AlSnTaO6 [P-31c]
functional: ML-r²SCAN
remark: without LO-TO splitting
maximum zone-center phonon frequency (no LO-TO splitting): 810 cm-1

Bi₂Co₃S₂ [I2₁3]
functional: ML-r²SCAN
remark: without LO-TO splitting
maximum zone-center phonon frequency (no LO-TO splitting): 384 cm-1

Lu₂Ti₂O₇ (lutetium dititanate) [C2/m]
functional: ML-r²SCAN
remark: without LO-TO splitting
maximum zone-center phonon frequency (no LO-TO splitting): 884 cm-1

BaClF₅ [C2/m]
functional: ML-r²SCAN
remark: without LO-TO splitting
maximum zone-center phonon frequency (no LO-TO splitting): 616 cm-1

LaMgB3Te3O14 [P-6c2]
functional: ML-r²SCAN
remark: without LO-TO splitting
maximum zone-center phonon frequency (no LO-TO splitting): 1250 cm-1

K₂O₂₆PdS₈ [P1̄]
functional: ML-r²SCAN
remark: without LO-TO splitting
maximum zone-center phonon frequency (no LO-TO splitting): 1425 cm-1

Br₃I₃MgNa₂Sn [P2₁/m]
functional: ML-r²SCAN+rVV10
remark: without LO-TO splitting
maximum zone-center phonon frequency (no LO-TO splitting): 257 cm-1

AsCuO₆Sb [C2/c]
functional: ML-r²SCAN
remark: without LO-TO splitting
maximum zone-center phonon frequency (no LO-TO splitting): 711 cm-1

B₆EuLiRaS₁₂Tl [Cc]
functional: ML-r²SCAN
remark: without LO-TO splitting
maximum zone-center phonon frequency (no LO-TO splitting): 931 cm-1

Hg₂MnTe₃ [Imm2]
functional: ML-r²SCAN
remark: without LO-TO splitting
maximum zone-center phonon frequency (no LO-TO splitting): 174 cm-1

Tm6UO12 [R-3]
functional: ML-r²SCAN
remark: without LO-TO splitting
maximum zone-center phonon frequency (no LO-TO splitting): 738 cm-1

RbTaTeO6 [P4122]
functional: ML-r²SCAN
remark: without LO-TO splitting
maximum zone-center phonon frequency (no LO-TO splitting): 908 cm-1